Surrogate-model predictions

Calculations on the B_W-Mo_W pair in 2H-WS2 (P63/mmc) with ML-HSE06 yield a binding energy (positive if they attract) (B_W(-3) + Mo_W(0) → B_W–Mo_W(-3)) of -0.18 eV.
With ML-estimated HSE06, we obtain for substitutional Mo on the Ga site next to a single O interstitial in β-Ga2O3 (remark: shallow levels aren't counted) a +2/+1 level below the conduction band minimum of 2.82 eV.
Calculations on a complex of indium in place of one tin atom and titanium in place of one tin atom in rutile SnO2 (P42/mnm) with ML-predicted HSE06 yield a binding energy (positive if they attract) (between neutral defects) of 0.51 eV.
Calculations on the As_C-C_i complex in 4H-SiC with surrogate HSE06 yield a binding energy evaluated at mid-gap of 0.08 eV.
With ML-predicted HSE06, we obtain for the nearest-neighbour pair of Ti substituting for Al and F at an interstitial site in corundum (Al2O3) (remark: shallow levels aren't counted) a E_C − ε(+1/0) of 7.03 eV.
With ML-HSE06, we obtain for a single Ga atom replacing Si as a nearest neighbour of Ag at a site normally held by Si in diamond cubic Si (Fd-3m) (remark: shallow levels aren't counted) a E(0/-1) − E_VBM of 0.66 eV.
Calculations on Lu on the Hf sublattice immediately neighbouring Fe occupying one Hf site in ferroelectric orthorhombic HfO2 with surrogate HSE06 (remark: shallow levels aren't counted) yield a ε(-2/-3) above the valence band maximum of 3.59 eV.
With surrogate HSE06, we obtain for Pd migration by the interstitial mechanism in ZnO (P63mc) (wurtzite, charge +2) a rate-limiting migration barrier of 0.99 eV.
With ML-estimated HSE06, we obtain for Sr substituting for Ga paired with Sr replacing a Ga atom in wurtzite GaN (remark: shallow levels aren't counted) a ε(+1/0) − E_V of 0.5 eV.
Calculations on diffusion of interstitial vanadium in Y₃Al₅O₁₂ (Ia-3d) (garnet, 1+ charge state) with ML-predicted hybrid DFT (HSE06) yield a migration barrier of 0.98 eV.
With ML-predicted HSE06, we obtain for a B vacancy beside Mo substituting for B in zinc-blende BAs (remark: shallow levels aren't counted) an energy of the -1/-2 transition above the valence band top of 1.61 eV.
Calculations on Ca migration by the interstitial mechanism in ZrSiO4 (I41/amd) (zircon-type, charge +2) with ML-estimated r2SCAN yield an energy barrier for diffusion (excluding formation) of 0.27 eV.